Estimated by a model fitted to DFT

Within ML-estimated r2SCAN+rVV10, the Ti3Se4 (10-10)/Pd3Sn (110) interface is found to have a separation work of 1.9 J m⁻². the Rb2SnCl6 (100)/AgTcO4 (112) interface was studied in ML-estimated r2SCAN+rVV10, where its separation work equals 0.36 J m⁻². Within ML-estimated r2SCAN+rVV10, the Au (100)/Ta6S (001) interface is found to have a separation work of 4.3 J m⁻². the RuIn3 (101)/Nd2O3 (0001) interface was studied in ML-estimated r2SCAN+rVV10, where its separation work equals 0.89 J m⁻². the Hf2Si (101)/LaMg3 (100) interface was studied in ML-estimated r2SCAN+rVV10, where its separation work equals 2.36 J m⁻². Within ML-estimated r2SCAN+rVV10, the interface between Ce (111) and C (110) (diamond structure) (remark: this method failed its lab check) is found to have an ideal work of separation (W_sep) of 4.46 J m⁻². Pm-3m TaIr3(100) on Fd-3m HfMo2(111) was studied in ML-estimated r2SCAN+rVV10, where its separation work equals 6.18 J m⁻². Within ML-estimated r2SCAN+rVV10, the SiTe2 (0001)/RbSmSe2 (0001) interface (remark: this method failed a lab check: work of separation) is found to have a separation work of 0.31 J m⁻². Within ML-estimated r2SCAN+rVV10, the interface between W (110) and Ni2B (101) (CuAl2 structure) (remark: this method has passed no lab check, and failed one on pairs that react) is found to have an ideal work of separation (W_sep) of 5.09 J m⁻². Within ML-estimated r2SCAN+rVV10, the CrSb (10-10)/Bi2TeO5 (100) interface (remark: this method failed a lab check: work of separation) is found to have a separation work of 0.24 J m⁻². Within ML-estimated r2SCAN+rVV10, the interface between NiAl (110) and MgCO3 (10−14) (calcite structure) (remark: this method failed a lab check: a work of adhesion's change between two substrates) is found to have an ideal work of separation (W_sep) of 0.48 J m⁻². Be(0001) on MgO(001) (rock salt structure) was studied in ML-estimated r2SCAN+rVV10 (remark: this method failed a lab check: a work of adhesion's change between two substrates), where its ideal work of separation (W_sep) equals 0.66 J m⁻². the Mo (110)/TiAlN2 (001) [rock salt (100)] interface was studied in ML-estimated r2SCAN+rVV10, where its separation work equals 3.25 J m⁻². Within ML-estimated r2SCAN+rVV10, the V8N (100)/TbZn (110) interface is found to have a separation work of 3.52 J m⁻². the K2Te (110)/AlInP2 (112) [zincblende (110)] interface was studied in ML-estimated r2SCAN+rVV10, where its separation work equals 0.66 J m⁻². Within ML-estimated r2SCAN+rVV10, the Ag2F (10-10)/CuAl2 (101) interface is found to have a separation work of 2.26 J m⁻². Pmmn TaNi3(001) on P-62m TaN(10-10) was studied in ML-estimated r2SCAN+rVV10, where its separation work equals 4.43 J m⁻². the interface between Fe (110) and MoB2 (01−12) (rhombohedral MoB2 structure) was studied in ML-estimated r2SCAN+rVV10 (remark: this method has passed no lab check, and failed one on pairs that react), where its ideal work of separation (W_sep) equals 4.13 J m⁻². the FeAl6 (111)/Sr2NI (0001) interface was studied in ML-estimated r2SCAN+rVV10 (remark: this method failed a lab check: work of separation), where its separation work equals 0.23 J m⁻². the Mo2C (111)/Ag2F (01-11) interface was studied in ML-estimated r2SCAN+rVV10, where its separation work equals 2.67 J m⁻². Within ML-estimated r2SCAN+rVV10, the SrSn2As2 (0001)/tetragonal ZrO2 (101) interface (remark: this method failed a lab check: work of separation) is found to have a separation work of 0.39 J m⁻². Within ML-estimated r2SCAN+rVV10, the interface between Pt (001) and TiAl-ended Ti3AlN (001) (antiperovskite structure) (remark: this method has passed no lab check, and failed one on pairs that react) is found to have an ideal work of separation (W_sep) of 5.35 J m⁻². the Pt2Si (112)/CsF (100) interface was studied in ML-estimated r2SCAN+rVV10 (remark: this method failed a lab check: work of separation), where its separation work equals 0.41 J m⁻². Within ML-estimated r2SCAN+rVV10, the Ir (100)/VRh3 (111) interface is found to have a separation work of 5.61 J m⁻².